Machine-learning estimates for known or invented materials (not simulated directly):

Ti2NbAs2 [No. 127], (301) surface by ML-DFT-r2SCAN => surface energy 1.51 J/m^2
amorphous Si63Ta28Sc9 oxynitride with 15% N by ML-DFT-r2SCAN (remark: a learned potential made the glass) => formation energy per atom -2.65 eV/atom
NaCr3Se3 [P63/m] by ML-DFT-HSE06 => estimated Eg 1.63 eV
Cs2Pd3S4 [No. 70], antisite palladium on the cesium sublattice, growth conditions giving the lowest defect formation energy by ML-r2SCAN+rVV10 with HSE06 band edges (remark: further charges may be stable) => energy of defect formation with the Fermi level at the gap centre 1.65 eV
NiPt2Ag [No. 123] by ML-DFT-r2SCAN => αV/3 at 300 K 12.5 ppm/°C
monolayer PtTe2 on Ru(10-11) by ML-r2SCAN+rVV10 with HSE06 band edges (remark: this method failed a lab check) => Schottky barrier to the conduction band 1.07 eV
amorphous ZrO2 with a crystalline Sc metal gate by ML-DFT-r2SCAN (remark: a learned potential made the glass) => unrelaxed work of adhesion 5.22 J/m^2
C20F18N4 [P-1] by ML-r2SCAN+rVV10 => electron effective mass 4.8 mₑ